ML-r2SCAN+rVV10 gives hexagonal Zr(0001)/rhombohedral RbSmS2(10-14), coincidence cell 3 (remark: this method failed a lab check) a work of separation of 1.2 J/m². ML-r2SCAN+rVV10 predicts that cubic Li2Se(110)/hexagonal CdSe(10-10), coincidence cell 2 (remark: this method failed a lab check) has a work of separation of 0.5 J/m².